crystal  space group  case  functional  VBM depth below vacuum [eV]
SrGd2O4  Fd-3m  (110) surface, from the bulk band edges  ML-DFT-r2SCAN  4.10
(120) BaCuInS3 surface  Pmn21, No. 31  from the bulk band edges  ML-r2SCAN+rVV10  4.34